Mg$_{4}$Au$_{5}$Sn (P4/mmm) by ML-r2SCAN => real part of the dielectric function at 633 nm -29.1
Ca$_{8}$Mg$_{3}$InGe$_{6}$Pd$_{9}$ (P4/nmm) by ML-r2SCAN => real part of the dielectric function at 633 nm -6.2
Cr$_{8}$Si (I4/mmm) by ML-r2SCAN => real part of the dielectric function at 633 nm 10.8
Y$_{2}$Hf$_{2}$Al$_{8}$CoCu$_{2}$Pd (Amm2) by ML-r2SCAN => real part of the dielectric function at 633 nm 1.3
SrLa2Pt9 (C2/m) by ML-r2SCAN => real part of the dielectric function at 633 nm -4.3
Zr$_{6}$Pb$_{2}$C$_{5}$ (Amm2) by ML-r2SCAN => real part of the dielectric function at 633 nm 5.3
orthorhombic Ga6Fe6Er (Immm, no. 71) by ML-r2SCAN => real part of the dielectric function at 633 nm -0.8
RhPt$_{2}$Al$_{3}$ (P4/mmm) by ML-r2SCAN => real part of the dielectric function at 633 nm -5.5
KNaCu$_{2}$P$_{2}$ (Cmmm) by ML-r2SCAN => real part of the dielectric function at 633 nm 2.4
Sc3IAl3Ge2 (P-62m) by ML-r2SCAN => real part of the dielectric function at 633 nm 5.2
Ba2Zn2SiP2 (Amm2) by ML-r2SCAN => real part of the dielectric function at 633 nm 10.6
Nb$_{2}$Ir$_{3}$In$_{2}$ (R$\bar{3}$m) by ML-r2SCAN => real part of the dielectric function at 633 nm 13.1
BaSc$_{2}$AuZn (I4mm) by ML-r2SCAN => real part of the dielectric function at 633 nm -3.4
Nb$_{7}$Zn$_{6}$Ga$_{7}$Ru$_{8}$Rh$_{8}$ (P4mm) by ML-r2SCAN => real part of the dielectric function at 633 nm 14.3
SrZnNiGa (R3m) by ML-r2SCAN => real part of the dielectric function at 633 nm -5.8
SrCu$_{5}$GaN$_{2}$ (Fmm2) by ML-r2SCAN => real part of the dielectric function at 633 nm 2.9
IZr$_{2}$Te$_{4}$ (C2/m) by ML-r2SCAN+rVV10 => real part of the dielectric function at 633 nm 4.6
YZr2Sn (P42/mcm) by ML-r2SCAN => real part of the dielectric function at 633 nm -1.6
FeZnGa$_{3}$ (C2/m) by ML-r2SCAN => real part of the dielectric function at 633 nm 8.8
V$_{2}$Fe$_{3}$Ge (P6$_{3}$/mmc) by ML-r2SCAN => real part of the dielectric function at 633 nm 1.6
Zr$_{2}$Nb$_{4}$VFe$_{10}$ (R$\bar{3}$m) by ML-r2SCAN => real part of the dielectric function at 633 nm -0.9
Ti$_{5}$VPd$_{4}$ (P4/mmm) by ML-r2SCAN => real part of the dielectric function at 633 nm -3.8
ScFe (R$\bar{3}$m) by ML-r2SCAN+rVV10 => real part of the dielectric function at 633 nm 0.4
MnZnSnRhSe$_{5}$ (R$\bar{3}$m) by ML-r2SCAN => real part of the dielectric function at 633 nm 8.7
AlAg2GeAu4 (P21/c) by ML-r2SCAN => real part of the dielectric function at 633 nm -17.5
Ti$_{2}$MnMg (Fm$\bar{3}$m) by ML-r2SCAN => real part of the dielectric function at 633 nm 5.1
LaTb2Ho14Mg7Mn8 (Fm-3m) by ML-r2SCAN => real part of the dielectric function at 633 nm -3.3
Ca12Cu6Al (Im-3) by ML-r2SCAN => real part of the dielectric function at 633 nm -7.5
Y4SiTe3 (Pmm2) by ML-r2SCAN+rVV10 => real part of the dielectric function at 633 nm 5.0
Ba$_{2}$Pt$_{4}$SbIn$_{3}$ (P4/mmm) by ML-r2SCAN => real part of the dielectric function at 633 nm -8.6
Fe$_{3}$Pt (Pmmm) by ML-r2SCAN => real part of the dielectric function at 633 nm -5.5
SrCoGa6 (P4/mmm) by ML-r2SCAN => real part of the dielectric function at 633 nm 0.0